Predictions of a model fitted to DFT (not first-principles results).

Formula & Functional & Remark & Valence band discontinuity ΔE$_v$ (positive if higher in the first layer) [eV] \\
\hline
GaP–Al$_x$Ga$_{1-x}$As (x = 0.125) heterointerface, coherently strained to (001)-oriented GaAs & ML-HSE06 + SOC & this method failed a lab check & -0.21 \\
In$_x$Ga$_{1-x}$As (x = 0.6875)–In$_x$Ga$_{1-x}$P (x = 0.75) heterointerface, coherently strained to (001)-oriented InP & ML-HSE06 + SOC & this method failed a lab check & 0.40 \\
ZnS$_{1-x}$Te$_x$ (x = 0.0625)–AlP$_{1-x}$Sb$_x$ (x = 0.1875) heterointerface, coherently strained to (001)-oriented Zn$_{0.375}$Mg$_{0.625}$S & ML-HSE06 + SOC & this method failed a lab check & -0.91 \\
Ge–Al$_{0.25}$Ga$_{0.75}$As$_{0.8125}$P$_{0.1875}$ heterointerface, coherently strained to (001)-oriented GaAs & ML-HSE06 + SOC & this method failed a lab check & 0.79 \\
GaP–GaAs$_{1-x}$P$_x$ (x = 0.6875) heterointerface, coherently strained to (001)-oriented GaSb & ML-HSE06 + SOC & this method failed a lab check & -0.06 \\
In$_{0.0625}$Al$_{0.625}$Ga$_{0.3125}$N–Al$_x$Ga$_{1-x}$N (x = 0.125) heterointerface, coherently strained to (10$\bar{1}$0)-oriented ZnO & ML-HSE06 + SOC & this method failed a lab check & -0.26 \\
In$_x$Ga$_{1-x}$As (x = 0.6875)–In$_{0.0625}$Al$_{0.1875}$Ga$_{0.75}$Sb heterointerface, coherently strained to (001)-oriented In$_{0.25}$Al$_{0.75}$Sb & ML-HSE06 + SOC & this method failed a lab check & -0.28 \\
ZnS$_{0.375}$Se$_{0.1875}$Te$_{0.4375}$–GaAs$_{1-x}$P$_x$ (x = 0.6875) heterointerface, coherently strained to (001)-oriented In$_{0.125}$Al$_{0.875}$As & ML-HSE06 + SOC & this method failed a lab check & -0.33 \\
GaAs$_{1-x}$P$_x$ (x = 0.875)–Cd$_{0.4375}$Mg$_{0.5625}$S$_{0.4375}$Se$_{0.5625}$ heterointerface, coherently strained to (001)-oriented AlAs$_{0.625}$P$_{0.375}$ & ML-HSE06 + SOC & this method failed a lab check & 1.10 \\
CdS0.5625Se0.4375/Cd0.0625Mg0.9375Se on In0.5625Ga0.4375As(001) & ML-HSE06 + SOC & this method failed a lab check & 0.49 \\
In0.3125Ga0.6875As0.25Sb0.75/Al0.75Ga0.25As0.0625Sb0.9375 on GaSb(001) & ML-HSE06 + SOC & this method failed a lab check & 0.28 \\
Hg$_{0.3125}$Zn$_{0.4375}$Cd$_{0.25}$S–AlAs$_{1-x}$P$_x$ (x = 0.3125) heterointerface, coherently strained to (001)-oriented GaAs$_{0.875}$P$_{0.125}$ & ML-HSE06 + SOC & this method failed a lab check & -0.61 \\
Si$_{1-x}$Ge$_x$ (x = 0.625)–In$_{0.5}$Al$_{0.25}$Ga$_{0.25}$P heterointerface, coherently strained to (001)-oriented Si$_{0.25}$Ge$_{0.75}$ & ML-HSE06 + SOC & this method failed a lab check & 0.80 \\
AlSb/Hg0.375Mg0.625S on AlSb(001) & ML-HSE06 + SOC & this method failed a lab check & 1.37 \\
AlAs$_{1-x}$P$_x$ (x = 0.3125)–In$_x$Ga$_{1-x}$As (x = 0.125) heterointerface, coherently strained to (001)-oriented In$_{0.375}$Ga$_{0.625}$P & ML-HSE06 + SOC & this method failed a lab check & -0.81 \\
GaAs$_{1-x}$Sb$_x$ (x = 0.1875)–Al$_{0.9375}$Ga$_{0.0625}$As$_{0.9375}$P$_{0.0625}$ heterointerface, coherently strained to (001)-oriented AlAs$_{0.9375}$P$_{0.0625}$ & ML-HSE06 + SOC & this method failed a lab check & 0.89 \\
In$_{0.3125}$Al$_{0.125}$Ga$_{0.5625}$P–GaAs$_{0.3125}$P$_{0.5}$Sb$_{0.1875}$ heterointerface, coherently strained to (001)-oriented GaAs & ML-HSE06 + SOC & this method failed a lab check & -0.53 \\
Zn0.6875Cd0.3125Se/ZnSe on Zn0.75Cd0.25Se(001) & ML-HSE06 + SOC & this method failed a lab check & -0.03 \\
Al$_{0.8125}$Ga$_{0.1875}$P$_{0.8125}$Sb$_{0.1875}$–GaAs$_{1-x}$P$_x$ (x = 0.625) heterointerface, coherently strained to (001)-oriented AlAs & ML-HSE06 + SOC & this method failed a lab check & -0.23 \\
Ge–Al$_{0.375}$Ga$_{0.625}$P$_{0.6875}$Sb$_{0.3125}$ heterointerface, coherently strained to (001)-oriented AlAs$_{0.9375}$Sb$_{0.0625}$ & ML-HSE06 + SOC & this method failed a lab check & 0.60 \\
In$_x$Ga$_{1-x}$P (x = 0.8125)–In$_x$Al$_{1-x}$As (x = 0.25) heterointerface, coherently strained to (001)-oriented InAs$_{0.6875}$P$_{0.3125}$ & ML-HSE06 + SOC & this method failed a lab check & -0.05 \\
In0.5625Ga0.4375As/In0.625Ga0.375As0.125P0.875 on In0.375Ga0.625As(001) & ML-HSE06 + SOC & this method failed a lab check & 0.38 \\
GaAs0.5625Sb0.4375/AlAs0.5625P0.4375 on AlAs(110) & ML-HSE06 + SOC & this method failed a lab check & 1.34 \\
In$_{0.25}$Al$_{0.5625}$Ga$_{0.1875}$P–GaAs heterointerface, coherently strained to (001)-oriented AlAs$_{0.5}$P$_{0.5}$ & ML-HSE06 + SOC & this method failed a lab check & -0.88 \\